The numbers that follow are not calculations or measurements: all are machine-learned estimates of what the specified method would give. Some random noise has been added.

Estimated interfacial work of separation for the Pt(111)/Nb2O5(111) (B-type pentoxide structure) stack with 8.9 B atoms per square nanometre between the layers (remark: this method failed a lab check: a work of adhesion's change between two substrates) (ML-estimated r2SCAN+rVV10): about 1.83 J/m².
For the complex binding energy (sum of the two neutral formation energies minus that of the neutral pair) for Br on the O sublattice paired with the Bi-on-O substitution at nearest-neighbour distance in Al2O3 (R-3c), the ML-estimated HSE06 value is 3.7 eV.
Estimated interfacial work of separation for the Cd(0001)/HfO2(110) (polar orthorhombic hafnia structure) boundary decorated with 6.2 F atoms per square nanometre (remark: this method failed a lab check: a work of adhesion's change between two substrates) (ML-estimated r2SCAN+rVV10): about 2.2 J/m2.
For reference, the ML-estimated HSE06 interstitial-to-cluster binding energy for silicon containing an interstitial O atom attached to a monovacancy with four Te substituted in its first shell (remark: all defects neutral) is 0.7 eV.
The ML-estimated HSE06 data give the pair binding energy for the nearest-neighbour configuration of substitutional W on the Ge site and Mg occupying one Ge site in SiGe (remark: all defects neutral) as about 0.8 eV.
Note on interstitial H in the first coordination shell of Co at an interstitial site in bixbyite In2O3 (remark: all defects neutral): defect-pair binding energy with ML-estimated HSE06 is 0.5 eV.
We report the ML-estimated r2SCAN interface segregation energy (lowest-energy interface site minus semiconductor bulk site) for interstitial W at the junction of Sc and Ge(001) (remark: an idealized interface) as -2.13 eV.
With ML-estimated r2SCAN+rVV10, the relaxed separation work (lower of the values for leaving the impurity on the film or on the substrate) for the W(110)/cubic perovskite-type SrMoO3(110) stack with F at an areal density of 13.5 nm^-2 between the layers (remark: this method has passed no lab check, and failed one on pairs that react) is 2.09 J/m².
In the ML-estimated HSE06 description of the nearest-neighbour pair of one Ni atom in an interstitial position and one Zr atom in an interstitial position in WS2 (P63/mmc), the binding energy (neutral pair relative to its separate neutral parts, positive if bound) is about 0.3 eV.
With ML-estimated HSE06, the pair binding energy for the nearest-neighbour configuration of the Ti_i defect and one Co atom in an interstitial position in Ge (Fd-3m) (remark: all defects neutral) is about 1.9 eV.
For the defect-pair binding energy (all species neutral, positive for attraction) for a single Ag interstitial and the Cu_i defect on neighbouring sites in α-quartz SiO2, the ML-estimated HSE06 value is 1.1 eV.
For the pair binding energy (neutral charge states, negative if unbound) of the nearest-neighbour configuration of substitutional Pt on the Si site and one Cd atom in place of a host Si atom in SiGe, ordered as zinc blende (the real alloy is random), ML-estimated HSE06 yields 0.7 eV.
For the La(111)-on-TiN(001) (rock salt structure) interface carrying Cr at an areal density of 10.1 nm^-2 (remark: this method has passed no lab check, and failed one on pairs that react), ML-estimated r2SCAN+rVV10 gives the work of separation after relaxation as 3.2 J/m2.
The entry for an interstitial Mn atom at the buried interface of GdSi2 (ThSi2 type)-covered Si(001) (remark: an idealized interface) records the ML-estimated r2SCAN segregation energy (negative when the best interface site is more stable than a site inside the semiconductor) as about -2.9 eV.
Note on Na at an interstitial site at the amorphous Ti0.8Si0.2O2/SiGe(001) interface (remark: an idealized interface; a learned potential made the glass): dopant segregation energy (positive if the dopant prefers the semiconductor interior to every interface site) with ML-estimated r2SCAN is -3.9 eV.
